Estimates for ideal, clean interfaces

Pm-3m SmRh(111) on Pnma TiSi(001) by ML-estimated r2SCAN+rVV10 → ideal work of separation (W_sep) 3.26 J/m²
P42/mnm GeO2(100) on I41/amd NbBO4(110) by ML-estimated r2SCAN+rVV10 → ideal work of separation (W_sep) 1.51 J/m²
Fm-3m Pd(100) on Fm-3m PbSe(110) by ML-estimated r2SCAN+rVV10 (remark: this method failed a lab check: work of separation) → ideal work of separation (W_sep) 1.92 J/m²
I4/mmm ZrH2(101) on P6/mmm VB2(10-11) by ML-estimated r2SCAN+rVV10 → ideal work of separation (W_sep) 3.01 J/m²
Nb5N6(0001) [P6_3/mcm] on top of Pt(111) [Fm-3m] by ML-estimated r2SCAN+rVV10 → ideal work of separation (W_sep) 3.65 J/m²
RhSi(111) [P2_13] on top of Co2FeAl(111) [Fm-3m] by ML-estimated r2SCAN+rVV10 → ideal work of separation (W_sep) 4.95 J/m²
Zr3GeO8(001) [I-42m] on top of HfO2(001) [P4_2/nmc] by ML-estimated r2SCAN+rVV10 → ideal work of separation (W_sep) 3.43 J/m²
MgPd(110) [Pm-3m] on top of Hf(10-11) [P6_3/mmc] by ML-estimated r2SCAN+rVV10 → ideal work of separation (W_sep) 3.06 J/m²